Machine-learning estimates, not calculations

According to estimated r2SCAN+rVV10, the P6/mmm VB$_2$ (10$\bar{1}$1)/Fm$\bar{3}$m Pb (111) interface has a work of separation of 1.5 J/m2. At the estimated r2SCAN+rVV10 level, the P6/mmm TaB$_2$ (0001)/P$\bar{3}$m1 BaMg$_2$Sb$_2$ (0001) interface (remark: this method failed a lab check: work of separation) shows a work of separation of 2.2 J/m2. According to estimated r2SCAN+rVV10, the Fm$\bar{3}$m Co$_2$MnSi (211)/Pnma ZrPtGe (001) interface has a work of separation of 3.7 J/m2. At the estimated r2SCAN+rVV10 level, the P$\bar{6}$2m Pt$_2$Ge (10$\bar{1}$0)/P4/nmm TaMoN (001) interface shows a work of separation of 2.1 J/m2. At the estimated r2SCAN+rVV10 level, Pm-3m YbIn(111) on I-42m V3S(101) shows a work of separation of 2.5 J/m2. According to estimated r2SCAN+rVV10, the F$\bar{4}$3m ZnS (100)/P6$_3$mc ZnO (10$\bar{1}$0) interface has a work of separation of 1.2 J/m2. According to estimated r2SCAN+rVV10, the P4$_2$/mnm SnO$_2$ (101)/P4$_2$/m La$_2$Pd$_2$O$_5$ (110) interface has a work of separation of 1.9 J/m2. At the estimated r2SCAN+rVV10 level, Fd-3m YIr2(110) on Fm-3m KBr(110) (remark: this method failed a lab check: work of separation) shows a work of separation of 0.7 J/m2.